Surrogate-model predictions

## α-Al<sub>2</sub>O<sub>3</sub> (R-3c), pair made of Al-site C and Al-site Fe (CAl–FeAl)
ML-HSE06 hybrid DFT results
binding energy E<sub>b</sub> for (C<sub>Al</sub>–Fe<sub>Al</sub>)′′ from C<sub>Al</sub>′ + Fe<sub>Al</sub>′ (positive means attraction): 0.97 eV

## HfSiO<sub>4</sub> (I4<sub>1</sub>/amd), pair made of Si-site In and Si-site Y (InSi–YSi)
estimated HSE06 hybrid DFT results
binding energy E<sub>b</sub> for (In<sub>Si</sub>–Y<sub>Si</sub>)<sup>••</sup> from In<sub>Si</sub><sup>•</sup> + Y<sub>Si</sub><sup>•</sup> (positive means attraction): 0.44 eV

## Ge-I, pair made of substitutional B and a F interstitial defect (B<sub>Ge</sub>–F<sub>i</sub>)
ML-HSE06 hybrid DFT results
binding energy E<sub>b</sub> for (B<sub>Ge</sub>–F<sub>i</sub>)<sup>×</sup> from B<sub>Ge</sub>′ + F<sub>i</sub><sup>•</sup> (positive means attraction): 0.72 eV

## monoclinic Ga<sub>2</sub>O<sub>3</sub>, pair made of Ga-site Sn and a Cl interstitial defect (Sn<sub>Ga</sub>–Cl<sub>i</sub>)
ML-HSE06 hybrid DFT results
binding energy E<sub>b</sub> for neutral defects (positive means attraction): 1.14 eV

## β-Si<sub>3</sub>N<sub>4</sub>, pair made of Si-site B and Si-site Sn (BSi–SnSi)
ML-estimated HSE06 hybrid DFT results
binding energy E<sub>b</sub> for (B<sub>Si</sub>–Sn<sub>Si</sub>)<sup>×</sup> from B<sub>Si</sub><sup>×</sup> + Sn<sub>Si</sub><sup>×</sup> (positive means attraction): 0.32 eV

## monoclinic HfO<sub>2</sub>, pair made of antisite O on the Hf sublattice and Hf-site Si (OHf–SiHf)
ML-estimated HSE06 hybrid DFT results
remark: shallow levels aren't counted
(4-/3-) transition level above the valence band: 4.44 eV

## α-quartz SiO<sub>2</sub> (P3<sub>2</sub>21), pair made of O-site As and a Fe interstitial defect (As<sub>O</sub>–Fe<sub>i</sub>)
estimated HSE06 hybrid DFT results
binding energy E<sub>b</sub> for (As<sub>O</sub>–Fe<sub>i</sub>)′ from As<sub>O</sub>′ + Fe<sub>i</sub><sup>×</sup> (positive means attraction): 0.74 eV

## monoclinic ZrO<sub>2</sub>, pair made of Zr-site Ba and Zr-site Re (BaZr–ReZr)
ML-estimated HSE06 hybrid DFT results
binding energy E<sub>b</sub> for (Ba<sub>Zr</sub>–Re<sub>Zr</sub>)′ from Ba<sub>Zr</sub>′′ + Re<sub>Zr</sub><sup>•</sup> (positive means attraction): 0.69 eV

## 4H-SiC, pair made of Si-site Te and a Na interstitial defect (Te<sub>Si</sub>–Na<sub>i</sub>)
estimated HSE06 hybrid DFT results
remark: shallow levels aren't counted
(+/2+) double donor level above the valence band: 1.65 eV

## wurtzite GaN (P6<sub>3</sub>mc), pair made of N-site As and Ga-site Nb (AsN–NbGa)
ML-HSE06 hybrid DFT results
binding energy E<sub>b</sub> for (As<sub>N</sub>–Nb<sub>Ga</sub>)<sup>•</sup> from As<sub>N</sub><sup>×</sup> + Nb<sub>Ga</sub><sup>•</sup> (positive means attraction): 0.36 eV

## hexagonal La2O3 (P-3m1), Ga on La's site next to interstitial Cu
estimated HSE06 hybrid DFT results
binding energy E<sub>b</sub> for neutral defects (positive means attraction): 0.95 eV

## ZnGaInO<sub>4</sub> (P2/m), pair made of Ga-site Cd and O-site S (CdGa–SO), ordered alloy structure
surrogate HSE06 hybrid DFT results
binding energy E<sub>b</sub> for E<sub>F</sub> = E<sub>v</sub> + E<sub>g</sub>/2 (positive means attraction): 0.3 eV

## rhombohedral YOF (R-3m), diffusion of interstitial Hf, net charge +4
ML-estimated r2SCAN meta-GGA results
migration barrier: 2.4 eV

## TaC (Fm-3m), As migration by the vacancy mechanism, rock-salt, on Ta's site, paired with a vacancy of Ta
ML-predicted r2SCAN meta-GGA results
migration barrier: 4.37 eV

## zincblende GaAs (F-43m), pair made of antisite As on the Ga sublattice and Ga-site K (AsGa–KGa)
surrogate HSE06 hybrid DFT results
binding energy E<sub>b</sub> for (As<sub>Ga</sub>–K<sub>Ga</sub>)<sup>×</sup> from As<sub>Ga</sub><sup>•</sup> + K<sub>Ga</sub>′ (positive means attraction): 1.31 eV

## cubic BAs, pair made of As-site Cl and B-site Hf (ClAs–HfB)
estimated HSE06 hybrid DFT results
binding energy E<sub>b</sub> for (Cl<sub>As</sub>–Hf<sub>B</sub>)<sup>×</sup> from Cl<sub>As</sub><sup>×</sup> + Hf<sub>B</sub><sup>•</sup> + e⁻ (positive means attraction): 1.2 eV

## fcc Ni (Fm-3m), Ni-vacancy-assisted migration of Ni-site Be
surrogate r2SCAN meta-GGA results
migration barrier: 1.08 eV

## diamond (C), pair made of substitutional S and a Cr interstitial defect (S<sub>C</sub>–Cr<sub>i</sub>)
ML-predicted HSE06 hybrid DFT results
remark: shallow levels aren't counted
(0/+) donor level above the valence band: 3.18 eV

## cubic CeO<sub>2</sub>, pair made of O-site P and Ce-site Sn (PO–SnCe)
ML-HSE06 hybrid DFT results
binding energy E<sub>b</sub> for (P<sub>O</sub>–Sn<sub>Ce</sub>)<sup>•••••••</sup> from P<sub>O</sub><sup>•••••••</sup> + Sn<sub>Ce</sub><sup>×</sup> (positive means attraction): 0.96 eV

## α-quartz GeO<sub>2</sub> (P3<sub>1</sub>21), pair made of O-site As and Ge-site In (AsO–InGe)
ML-estimated HSE06 hybrid DFT results
remark: shallow levels aren't counted
(-/0) acceptor level above the valence band: 3.54 eV

## CaF<sub>2</sub> (Fm-3m), pair made of Ca-site In and F-site O (InCa–OF)
ML-predicted HSE06 hybrid DFT results
remark: shallow levels aren't counted
(+/2+) double donor level above the valence band: 1.54 eV

## wurtzite AlN, pair made of antisite Al on the N sublattice and a Li interstitial defect (Al<sub>N</sub>–Li<sub>i</sub>)
surrogate HSE06 hybrid DFT results
binding energy E<sub>b</sub> for (Al<sub>N</sub>–Li<sub>i</sub>)<sup>•</sup> from Al<sub>N</sub><sup>×</sup> + Li<sub>i</sub><sup>•</sup> (positive means attraction): 0.61 eV

## MgO (Fm-3m), B on Mg's site next to C on O's site
surrogate HSE06 hybrid DFT results
binding energy E<sub>b</sub> for (B<sub>Mg</sub>–C<sub>O</sub>)<sup>•••</sup> from B<sub>Mg</sub><sup>•</sup> + C<sub>O</sub><sup>••</sup> (positive means attraction): 2.84 eV

## Si<sub>2</sub>N<sub>2</sub>O (Cmc2<sub>1</sub>), pair made of Si-site Hf and a Si vacancy (HfSi–VSi)
ML-predicted HSE06 hybrid DFT results
binding energy E<sub>b</sub> for (Hf<sub>Si</sub>–V<sub>Si</sub>)′′′′ from Hf<sub>Si</sub><sup>×</sup> + V<sub>Si</sub>′′′′ (positive means attraction): 1.34 eV

## 2H-MoS<sub>2</sub> (P6<sub>3</sub>/mmc), pair made of Mo-site P and Mo-site Re (PMo–ReMo)
ML-estimated HSE06 hybrid DFT results
binding energy E<sub>b</sub> for (P<sub>Mo</sub>–Re<sub>Mo</sub>)<sup>×</sup> from P<sub>Mo</sub>′ + Re<sub>Mo</sub><sup>•</sup> (positive means attraction): 0.38 eV

## ordered Hf<sub>0.5</sub>Zr<sub>0.5</sub>O<sub>2</sub> (Pc), pair made of antisite Hf on the O sublattice and a Zr vacancy (HfO–VZr), ordered alloy structure
ML-estimated HSE06 hybrid DFT results
remark: shallow levels aren't counted
(2+/4+) transition level above the valence band: 2.22 eV

## cuprite Cu<sub>2</sub>O, pair made of Cu-site Re and Cu-site Zn (ReCu–ZnCu)
ML-HSE06 hybrid DFT results
binding energy E<sub>b</sub> for p-type limit, E<sub>F</sub> = E<sub>v</sub> (positive means attraction): -0.77 eV

## wurtzite ZnO (P63mc), interstitial Cr next to interstitial Li
surrogate HSE06 hybrid DFT results
binding energy E<sub>b</sub> for (Cr<sub>i</sub>–Li<sub>i</sub>)<sup>••</sup> from Cr<sub>i</sub><sup>•</sup> + Li<sub>i</sub><sup>•</sup> (positive means attraction): -0.3 eV

## c-In<sub>2</sub>O<sub>3</sub>, pair made of In-site Na and a Ni interstitial defect (Na<sub>In</sub>–Ni<sub>i</sub>)
ML-HSE06 hybrid DFT results
binding energy E<sub>b</sub> for neutral defects (positive means attraction): 5.36 eV